Output of a DFT surrogate for possibly hypothetical materials (not first-principles results).

ML-r²SCAN+rVV10 run on FeSi-type CoSi(110)–Mo(110) interface (remark: this method failed a lab check) finished: work of interfacial separation per unit area = 4.3 J m-2
ML-r²SCAN+rVV10 run on Au(001) on La2SiO5(100) (X1 oxyorthosilicate structure) (remark: this method failed a lab check) finished: work of interfacial separation per unit area = 0.8 J m-2
ML-r²SCAN+rVV10 run on TiN(001) on MoO3(100) (molybdite structure) (remark: this method failed a lab check) finished: work of interfacial separation per unit area = 1.5 J m-2
ML-r²SCAN+rVV10 run on Pt3Sn(111) on ZrSi2(001) (C49 structure) (remark: this method failed a lab check) finished: work of interfacial separation per unit area = 3.4 J m-2
ML-r²SCAN+rVV10 run on Pd(111) on K-ended KMgF3(001) (cubic perovskite structure) (remark: this method failed a lab check) finished: work of interfacial separation per unit area = 0.4 J m-2
ML-r²SCAN+rVV10 run on paratellurite-type TeO2(100)–TiN(001) interface (remark: this method failed a lab check) finished: work of interfacial separation per unit area = 1.4 J m-2
ML-r²SCAN+rVV10 run on rhombohedral trifluoride-type AlF3(11−20)–Ti(0001) interface (remark: this method failed a lab check) finished: work of interfacial separation per unit area = 1.4 J m-2
ML-r²SCAN+rVV10 run on Pt(001) on LaGaO3(010) (orthorhombic perovskite structure) (remark: this method failed a lab check) finished: work of interfacial separation per unit area = 2.1 J m-2